Estimates from a network trained on simulations for real and hypothetical materials (not first-principles results)

Compound	Symmetry	Method	Elastic constant (C44) [GPa]
TbPd4Au	F-43m, cubic	ML-DFT-r2SCAN	60.3